ML estimates (not first-principles results):

compound	symmetry	method	result
ZnMn2OTe2	Imm2	ML-r2SCAN+rVV10	modulus of elasticity in shear 17.8 GPa
C16H16FN3O4	P-1	ML-r2SCAN+rVV10	enthalpy of formation -0.27 eV/atom